# A fitted model's guesses for real and hypothetical materials

ML-r2SCAN gives ScPt4C (space group P6/mmm) an electrical resistivity times electron mean free path (ρ·λ) for transport along the best axis of 12 ×10⁻¹⁶ Ω m².